* PbHf0.75Sn0.25O3/AgNbO3 on NaNbO3(001): an ML model of a dielectric-dependent hybrid+SOC (remark: this method failed a lab check) valence band step from AgNbO3 to PbHf0.75Sn0.25O3 -0.1 eV
* LiTl (110) on a SnO2 (110) substrate: ML-r2SCAN+rVV10 (remark: this method failed a lab check) work of separation (WoS) 1.8 J/m^2
* Ca6Ag2P (space group P21/c): ML-DFT-r2SCAN shear modulus 12 GPa
* Ta host with B solute at T = 700 K: ML-DFT-r2SCAN grain-boundary segregation free energy ΔG_seg -2.6 eV
* Rh(111) on SiC(110) (zinc blende structure): ML-r2SCAN+rVV10 with HSE06 band edges E_c − E_F at the interface 0.9 eV
* Pt3Ga on InAs(110): ML-DFT-r2SCAN interface energy 0.5 J/m^2
* amorphous 25La2O3–23.4Lu2O3–38.7HfO2–12.9Al2O3 (mol%): ML-r2SCAN+rVV10 (remark: a learned potential made the glass) mass density 7.5 g/cm^3
* Ca5GaPbAuN2 (space group Pmma, No. 51): ML-r2SCAN+rVV10 estimated band gap E_g 0.0 eV
* amorphous Al40Ta41Hf19 oxide: ML-r2SCAN+rVV10 (remark: a learned potential made the glass) mass density 6.7 g/cm^3
* Pb3Ga4O12 (space group P-1): ML-GW (G0W0 from r2SCAN) estimated band gap E_g 1.7 eV
* Be2Sn2As3P (space group C2, No. 5), (100) facet, from the bulk band edges: ML-r2SCAN+rVV10 VBM depth below vacuum 5.2 eV
* Cu15Ti2V3Se20 (space group P-42m): ML-DFT-r2SCAN estimated band gap E_g 0.7 eV
* La2TlHgSBrCl7 (space group P-1): ML-r2SCAN+rVV10 estimated band gap E_g 2.1 eV
* CoTaO4 (space group I4_1md, No. 109), neutral O-site vacancy, O-rich chemical potentials: ML-DFT-r2SCAN E_f 3.4 eV
* Ge4SiSe6 (space group Cc, No. 9): ML-DFT-r2SCAN electronic part of the relative permittivity at the r²SCAN level 9
* Sr2Cu2ZrSe5 (space group C2/m, No. 12), (10-1) facet, from the bulk band edges: ML-DFT-r2SCAN VBM depth below vacuum 4.7 eV
* ZrOS (space group P213): ML-DFT-r2SCAN bulk modulus B_0 144 GPa
* Sm2CuP3Ge4 (space group P-4m2, No. 115): ML-DFT-r2SCAN formation energy from the elements -0.6 eV atom⁻¹
* SnP7 (space group P-43m, No. 215), P vacancy (V_P) diffusion, path: the easiest: ML-r2SCAN on a learned potential's paths migration barrier 0.7 eV
* Li3Ga2P3 (space group Cc, No. 9): ML-r2SCAN+rVV10 (remark: without LO-TO splitting) ω_max(Γ) 437 cm⁻¹
* Mg2TeSe (space group P3m1, No. 156), N dopant on a Se site, in the growth regime where the defect forms most readily: ML-r2SCAN+rVV10 with HSE06 band edges (remark: further charges may be stable) defect formation energy with E_F halfway between the VBM and CBM 1.3 eV
* amorphous As31Sn21Se48: ML-r2SCAN with HSE06's shift (remark: a learned potential made the glass; this method failed a lab check) estimated Tauc-plot optical bandgap 1.0 eV
* Ga3Sn2Rh3Se9S2 (space group P1), neutral Se vacancy, Se-rich: ML-r2SCAN+rVV10 E_f 2.3 eV
* YSb (100)/SrS (100) interface: ML-r2SCAN+rVV10 with HSE06 band edges (remark: this method failed a lab check) E_c − E_F at the interface 1.2 eV